Estimated by a model fitted to DFT

monoclinic ZrO2, H at an interstitial site complexed with substitutional Se on the O site (H_i–Se_O) by ML-predicted DFT-HSE06 → association energy (> 0 is attractive) for neutral defects 0.34 eV
wurtzite GaN in P63mc, Si on Ga's site next to interstitial Cu by ML-predicted DFT-HSE06 (remark: shallow levels aren't counted) → (+2/+3) charge transition level above the VBM 0.02 eV
bixbyite In2O3, N at an interstitial site complexed with substitutional Ga on the O site (N_i–Ga_O) by ML-estimated DFT-HSE06 → association energy (> 0 is attractive) for Fermi level at the host's own trapped hole's level -2.32 eV
monoclinic Ga2O3, Na at an interstitial site complexed with substitutional Ti on the Ga site (Na_i–Ti_Ga) by estimated DFT-HSE06 → association energy (> 0 is attractive) for EF = Ev + Eg/2 -0.35 eV
low quartz (SiO2), substitutional Re on the Si site complexed with substitutional Al on the Si site (Re_Si–Al_Si) by ML-predicted DFT-HSE06 → association energy (> 0 is attractive) for (Al_Si–Re_Si)^0 formed from Al_Si^-1 + Re_Si^+1 1.12 eV
polar orthorhombic HfO2 in Pca21, #29, substitutional Mo on the Hf site complexed with substitutional F on the O site (Mo_Hf–F_O) by surrogate DFT-HSE06 → association energy (> 0 is attractive) for (F_O–Mo_Hf)^+2 formed from F_O^+1 + Mo_Hf^+1 -0.14 eV
4H-SiC, substitutional Ga on the C site complexed with substitutional B on the Si site (Ga_C–B_Si) by surrogate DFT-HSE06 → association energy (> 0 is attractive) for n-type limit, EF = Ec 0.07 eV
aluminum nitride (AlN), substitutional K on the Al site complexed with substitutional Ca on the Al site (K_Al–Ca_Al) by ML-estimated DFT-HSE06 → association energy (> 0 is attractive) for neutral defects 0.84 eV
h-BN, substitutional Mg on the B site complexed with substitutional F on the N site (Mg_B–F_N) by ML-estimated DFT-HSE06 (remark: shallow levels aren't counted) → (-1/0) charge transition level below the CBM 1.37 eV
ordered Hf0.5Zr0.5O2 in Pc, #7, substitutional Si on the Zr site complexed with substitutional Fe on the Zr site (Si_Zr–Fe_Zr), chemically ordered alloy by ML-DFT-HSE06 → association energy (> 0 is attractive) for Fermi level at the host's own trapped hole's level 0.29 eV
theta-Al2O3, substitutional N on the O site complexed with substitutional C on the O site (N_O–C_O) by ML-DFT-HSE06 (remark: shallow levels aren't counted) → (+2/+3) charge transition level below the CBM 4.35 eV
sinoite (Si2N2O), substitutional Ti on the Si site complexed with substitutional Sn on the Si site (Ti_Si–Sn_Si) by ML-DFT-HSE06 (remark: shallow levels aren't counted) → (-1/0) charge transition level above the VBM 4.34 eV
zinc blende ZnS, substitutional Si on the Zn site complexed with substitutional C on the Zn site (Si_Zn–C_Zn) by estimated DFT-HSE06 → association energy (> 0 is attractive) for neutral defects 1.48 eV
β-Si3N4, Cd_i migration, 2+ charge state by estimated DFT-r2SCAN → migration barrier 0.08 eV
zinc blende Si0.5Ge0.5, substitutional S on the Ge site complexed with substitutional Bi on the Ge site (S_Ge–Bi_Ge), chemically ordered alloy by ML-estimated DFT-HSE06 → association energy (> 0 is attractive) for neutral defects 0.66 eV
diamond cubic Si in Fd-3m, Ag on Si's site next to Pd on Si's site by ML-DFT-HSE06 → association energy (> 0 is attractive) for (Ag_Si–Pd_Si)^+1 formed from Ag_Si^0 + Pd_Si^+1 1.55 eV